Estimated by a model fitted to DFT

estimated r2SCAN+rVV10 gives I4/m Hf5Te4(110) on Fm-3m Al(111) a work of separation of 1.17 J/m². estimated r2SCAN+rVV10 predicts that P21/m ZrTe3(001) on F-43m NiMnSb(100) has a work of separation of 1.55 J/m².